Estimated by a model fitted to DFT

In0.5Ga0.5As, with In and Ga in alternate (001) planes (the real alloy is mostly random), Zn on interstitial sites with charge 0; ML-estimated r2SCAN; rate-limiting migration barrier 0.54 eV
Sc2O3 [Ia-3], Ag_Sc–V_Sc complex [-4], bixbyite; ML-estimated r2SCAN; energy barrier for diffusion (excluding formation) 2.33 eV
SnO [P4/nmm], mobile interstitial Ag [+2], tetragonal; surrogate HSE06; kinetic barrier to long-range diffusion 0.52 eV
GaP, W_Ga bound to a nearest-neighbour Ga vacancy carrying total charge 0, zinc-blende; estimated r2SCAN; activation energy for migration 2.48 eV